Surrogate-model predictions

Compound; Symmetry; Case; Functional; Result
4H-SiC; P63mc; Be on Si's site next to Zn on C's site; ML-estimated DFT-HSE06; Eb for Be_Si⁰ + Zn_C²⁺ + h⁺ → (Be_Si-Zn_C)³⁺ (positive means attraction) 3.02 eV
orthorhombic HfO₂; Pca2₁, #29; substitutional Ca impurity at the Hf site adjacent to a substitutional F impurity at the O site (Ca_Hf–F_O); ML-DFT-HSE06; Eb for Ca_Hf²⁻ + F_O¹⁻ → (Ca_Hf-F_O)³⁻ (positive means attraction) 0.32 eV